Surrogate-model predictions

HfO2 (Pca21), Mn on Hf's site next to Nb on Hf's site
functional: ML-estimated DFT-HSE06
remark: shallow levels aren't counted
transition level above valence band (+2/+1): 1.11 eV

elemental silicon-I, vanadium interstitial neighboring a hydrogen interstitial
functional: ML-predicted DFT-HSE06
binding energy (positive if they attract) (H_i(0) + vanadium_i(+1) → H_i–vanadium_i(+1)): 1.86 eV